Task: estimate the ML-r²SCAN result for orthorhombic Ga3RhRu2 (Cmmm, no. 65).
Answer: predicted Eg 0.0 eV

Q: What does ML-r²SCAN give for orthorhombic Na2Si2O5 (Cmme, no. 67)?
A: The predicted Eg is 5.1 eV.

Task: estimate the ML-r²SCAN result for monoclinic Sc5AsSe5 (C2/m, no. 12).
Answer: predicted Eg 0.0 eV

Task: estimate the ML-r2SCAN+U+rVV10 result for TiTaF7 (Fmmm).
Answer: predicted Eg 0.8 eV

Q: What does ML-r2SCAN+rVV10 give for cubic Sn2Pb2RbCs3 (P23, no. 195)?
A: The predicted Eg is 1.2 eV.

Q: What does ML-r²SCAN give for monoclinic Ag5AlSc4Te10 (P21/c, no. 14)?
A: The predicted Eg is 0.8 eV.

Task: estimate the ML-r²SCAN result for TmPd2Pt5Rh (Cm) (remark: 4f levels left out).
Answer: predicted Eg 0.0 eV

Task: estimate the ML-r²SCAN result for CsCrFeO6 (P312).
Answer: predicted Eg 0.9 eV